Surrogate-model predictions

P6/mmm YGa2(0001) on P63/m Nb3Te4(10-10); ML-estimated r2SCAN+rVV10; ideal work of separation 1.67 J/m²